All values below are estimates from a machine-learned model of what the named method would give, not calculations or measurements. Some random noise has been added.

The short answer is that the ML-r²SCAN segregation energy (dopant energy at the best interface site minus that inside the semiconductor) for substitutional Ge on the Si site at the buried interface of Nb$_{3}$Pt-covered Si (110) (remark: an idealized interface) is 0.34 eV.
The ML-r²SCAN segregation energy (energy change on moving the dopant from inside the semiconductor to its most stable interface site) for an interstitial Pd atom at the junction of Nb$_{3}$Ga$_{2}$ and Si (110) (remark: an idealized interface) is -2.1 eV.
Estimated bulk-to-interface segregation energy for an interface between BaGe$_{6}$ (relaxed from COD 4341768) and Si (110) containing Be on a host lattice site (remark: an idealized interface) (ML-r²SCAN): -0.85 eV.
Note on the Ag_i defect at the SiGe (100) face beneath a layer of Pd$_{2}$Ge (remark: an idealized interface): segregation energy (dopant energy at the best interface site minus that inside the semiconductor) with ML-r²SCAN is -2.09 eV.
The entry for an interface between Li and Ge (111) containing a single S interstitial (remark: an idealized interface) records the ML-r²SCAN segregation energy (energy change on moving the dopant from inside the semiconductor to its most stable interface site) as -6.28 eV.
The ML-r²SCAN result for the segregation energy (minimum dopant energy over interface sites minus its energy within the semiconductor) of Ga on a host lattice site placed at the amorphous Hf$_{0.6}$Mg$_{0.4}$O$_{1.6}$-on-Si (100) interface (remark: an idealized interface; a learned potential made the glass) is -0.1 eV.
Modelling Si occupying one Ge site at the junction of Tl and Ge (110) (remark: an idealized interface) with ML-r²SCAN, one finds that the minimum segregation energy (interface minus semiconductor interior, at the most favourable site) is 0.2 eV.
The segregation energy per dopant atom obtained with ML-r²SCAN for interstitial Co at the plane of contact between BaGe (relaxed from COD 2311050) and Si (111) (remark: an idealized interface) is about -1.08 eV.
ML-r²SCAN predicts the segregation energy per dopant atom for O at an interstitial site located at the SiGe (100)/C$_{49}$-TiSi$_{2}$ boundary (remark: an idealized interface) to be -1.16 eV.
Applied to substitutional Mg placed at the TiSe (relaxed from COD 1538229)-on-Si (100) interface (remark: an idealized interface), ML-r²SCAN gives the segregation energy as -2.46 eV.
The ML-r²SCAN value of the interface segregation energy (lowest-energy interface site minus semiconductor bulk site) for As substituting for Ge at the junction of amorphous Al$_{0.8}$Y$_{0.2}$O$_{1.5}$ and Ge (100) (remark: an idealized interface; a learned potential made the glass) is -0.51 eV.
With exchange and correlation described by ML-r²SCAN, the dopant segregation energy for substitutional In sitting between the Pt (fcc) film and the Ge (111) surface (remark: an idealized interface) is -0.8 eV.
We report the ML-r²SCAN segregation energy (best interface site versus semiconductor bulk, negative values favour pile-up) for the Mo interstitial where YPt$_{2}$ meets Si (100) (remark: an idealized interface) as -2.18 eV.
